These calculated values have been blurred a little, so none is exact

corundum (Al$_{2}$O$_{3}$), Ti–Zn defect pair ($\mathrm{Ti_{Al}}$–$\mathrm{Zn_{Al}}$) by approximate DFT-HSE06 => donor level (+/0) above E$_{v}$ 0.79 eV
monoclinic HfO$_{2}$ (P2$_{1}$/c, monoclinic), Al–Si defect pair ($\mathrm{Al_{Hf}}$–$\mathrm{Si_{Hf}}$) by approximate DFT-HSE06 => acceptor level (0/−) above E$_{v}$ 0.99 eV
wurtzite GaN (P6$_{3}$mc, hexagonal), C–Si defect pair ($\mathrm{C_{Ga}}$–$\mathrm{Si_{Ga}}$) by approximate DFT-HSE06 (remark: at or just beyond a band edge in HSE06) => donor level (+/0) above E$_{v}$ 3.36 eV
MgO (Fm-3m), Sc on Mg's site next to Ti on Mg's site by approximate DFT-HSE06 => donor level (+/0) above E$_{v}$ 5.7 eV
bixbyite Y$_{2}$O$_{3}$, Hf–Hf defect pair ($\mathrm{Hf_{Y}}$–$\mathrm{Hf_{Y}}$) by approximate DFT-HSE06 => donor level (+/0) above E$_{v}$ 5.09 eV
2H-WSe$_{2}$ (P6$_{3}$/mmc, hexagonal), Re–vacancy defect pair ($\mathrm{Re_{W}}$–$\mathrm{v_{W}}$) by approximate DFT-HSE06 (remark: at or just beyond a band edge in HSE06) => donor level (+/0) above E$_{v}$ -0.22 eV
ordered Hf$_{0.5}$Zr$_{0.5}$O$_{2}$ (Pc, monoclinic), La–Sr defect pair ($\mathrm{La_{Zr}}$–$\mathrm{Sr_{Hf}}$), alloy in an ordered configuration by approximate DFT-HSE06 (remark: the host may rearrange around La_Zr–Sr_Hf(+1)) => donor level (+/0) above E$_{v}$ 0.94 eV
4H-SiC, S–F defect pair ($\mathrm{S_{C}}$–$\mathrm{F_{i}}$) by approximate DFT-HSE06 => donor level (+/0) above E$_{v}$ 2.7 eV
zircon (ZrSiO$_{4}$), La–N defect pair ($\mathrm{La_{Zr}}$–$\mathrm{N_{O}}$) by approximate DFT-HSE06 (remark: La_Zr–N_O(+4) may not be converged; La_Zr–N_O(+3) may not be converged; the host may rearrange around La_Zr–N_O(+3); the host may rearrange around La_Zr–N_O(+4)) => transition level (4+/3+) above E$_{v}$ 0.89 eV